Crystal  Symmetry  System  Method  Remark  Result
AlVO4  P-1  Mg on Al's site  ML-DD-RSH-CAM  further charges may be stable  (0/−) thermodynamic transition level above the valence band edge 2.0 eV
amorphous Si60Mg26Ca14 oxynitride with 23% N  -  -  ML-r²SCAN with HSE06's shift  a learned potential made the glass; this method failed a lab check  predicted band gap energy by the Tauc method 5.5 eV
Al10Ta3  P6_3/mmc  aluminum hopping between interstitial positions, path: the easiest  ML-r²SCAN on a learned potential's paths  -  diffusion barrier 0.6 eV
amorphous Ge18S60Se22  -  -  ML-r²SCAN+rVV10  a learned potential made the glass  mass density ρ_m 2.9 g/cm³
InGaN2 (010) (Pmc2_1) [wurtzite (10-10)] contacted by NbB (001) (Cmcm)  -  -  ML-r²SCAN+rVV10 with HSE06 band edges  this method failed a lab check  n-type barrier height -0.2 eV
BaNi on a-ZrO2  -  -  ML-r²SCAN  a learned potential made the glass  unrelaxed W_ad 2.4 J/m^2
Mg2Li2TeO6  C2/m  (10-1) facet  ML-r²SCAN  -  surface energy 0.9 J/m^2
La3SmZr2O10  I-42m  (110) surface  ML-r²SCAN  -  surface energy 1.1 J/m^2
SnS2  I-42d  sulfur-on-tin antisite  ML-HSE06  further charges may be stable  (0/−) thermodynamic transition level above the valence band edge 2.0 eV
PtTe6  R-3  (40-41) facet  ML-r²SCAN+rVV10  -  work function φ 4.8 eV
VI2 in bilayer form  -  -  ML-r²SCAN+rVV10  this method failed a lab check  separation energy per unit area 0.21 J/m^2
a-Ga31.3Sr6.2B3.7O58.8  -  -  ML-r²SCAN+rVV10  a learned potential made the glass  mass density ρ_m 4.8 g/cm³
Hf (10-10)/1L-BiOBr contact  -  -  ML-r²SCAN+rVV10 with HSE06 band edges  this method failed a lab check  n-type barrier height -0.7 eV
Sc3YSe6  P2_1/m  magnesium replacing scandium  ML-r²SCAN with HSE06 band edges  further charges may be stable  (0/−) thermodynamic transition level above the valence band edge 0.0 eV
SiAs2O7  P63/m  (11-20) surface, from the bulk band edges  ML-r²SCAN  -  E_vac − E_VBM 10.6 eV
Yb2MnCdTePd8  C2/m  -  ML-r²SCAN  -  intraband plasma frequency 2.5 eV